# Output of a DFT surrogate for possibly hypothetical materials (not first-principles results)

Q: What does ML-r²SCAN+rVV10 with HSE06 band edges give for a Mg interstitial (Mgᵢ) in CdMg₃Te₄ in P4̄3m (in the growth limit that most favours this defect) (remark: further charges may be stable)?
A: The defect formation energy ΔH_D,q (q = +2, E_F = E_V) is -1.36 eV.

Q: What does ML-r²SCAN with HSE06 band edges give for Si on N's site in SrBe2N2 in I4/mcm (in the growth that favours it most) (remark: further charges may be stable)?
A: The defect formation energy ΔH_D,q (q = +2, E_F = E_V) is 1.46 eV.